Estimates for ideal, clean interfaces

Calculations on the In(101)–B-terminated AlB2(0001) interface with estimated r2SCAN+rVV10 (remark: this method has passed no lab check, and failed one on pairs that react) yield a work of separation of 1.38 J/m². Calculations on Ce(111) on NiSi(011) (MnP structure) with estimated r2SCAN+rVV10 (remark: this method has passed no lab check, and failed one on pairs that react) yield a work of separation of 3.34 J/m². With estimated r2SCAN+rVV10, we obtain for a CrB(010)/PrB6(111) stack a work of separation of 3.31 J/m². With estimated r2SCAN+rVV10, we obtain for a LaNi2(111)/Na2S(111) stack (remark: this method failed a lab check: work of separation) a work of separation of 0.47 J/m². With estimated r2SCAN+rVV10, we obtain for a PrMg2(100)/AuI(001) stack (remark: this method failed a lab check: work of separation) a work of separation of 1.8 J/m². Calculations on P4/mmm FePt(001) on Fm-3m Pt(111) with estimated r2SCAN+rVV10 yield a work of separation of 5.19 J/m². With estimated r2SCAN+rVV10, we obtain for an Ag(100)/ZrS3(001) stack (remark: this method failed a lab check: work of separation) a work of separation of 0.69 J/m². With estimated r2SCAN+rVV10, we obtain for P63/mmc Mg(10-11) on Cmmm Ta5B6(010) a work of separation of 2.92 J/m². Calculations on Fddd Sc2Te3(001) on P-3m1 BaMg2Bi2(0001) with estimated r2SCAN+rVV10 yield a work of separation of 0.58 J/m². With estimated r2SCAN+rVV10, we obtain for a TiSi2(001) (Cmcm)/Sr2Ru3O10(100) stack a work of separation of 2.65 J/m². Calculations on P63/mmc AlTi4N3(0001) on Pnma YAlO3(001) with estimated r2SCAN+rVV10 (remark: this method failed a lab check: work of separation) yield a work of separation of 2.37 J/m². With estimated r2SCAN+rVV10, we obtain for a K3OI(100)/Sb2Te3(0001) stack a work of separation of 0.65 J/m².